# Output of a DFT surrogate for possibly hypothetical materials (not calculations)

We ran ML-r²SCAN+rVV10 on glassy ZnSbTe (atomic ratio Zn:Sb:Te = 20:8:72) (remark: a learned potential made the glass) and found that its average bond length is 2.752 Å.

We ran ML-r²SCAN+rVV10 on glassy Mg–Al–O–N (46.3 at.% Mg, 7.5 at.% Al, 23.1 at.% O and 23.1 at.% N) (remark: a learned potential made the glass) and found that its average bond length is 2.122 Å.

We ran ML-r²SCAN+rVV10 on glassy SiCN:H (14 at.% Si, 43 at.% C, 15 at.% N and 28 at.% H, 2.686 g/cm3) (remark: a learned potential made the glass) and found that its average bond length is 1.626 Å.

We ran ML-r²SCAN on a-FeAlB (atomic ratio Fe:Al:B = 78:5:17) (remark: a learned potential made the glass) and found that its average bond length is 2.496 Å.